Compound; Theory; Remark; Estimated Tauc gap [eV]
melt-quenched amorphous hafnium aluminum oxide (Hf0.73Al0.27O1.865); ML-r2SCAN with HSE06's shift; "a learned potential made the glass; this method failed a lab check"; 5.6